# Values estimated by a neural network for real and hypothetical materials (not first-principles results)

compound & theory & remark & ε$_s$ \\
\hline
a-SiO$_2$-Li$_2$O-Al$_2$O$_3$ (molar ratio 69.3:18.3:12.4) & ML-DFT-r2SCAN & a learned potential made the glass & 5.66 \\
a-Se$_{72}$Ge$_{15}$Sb$_{13}$ & ML-DFT-r2SCAN & a learned potential made the glass & 12.0 \\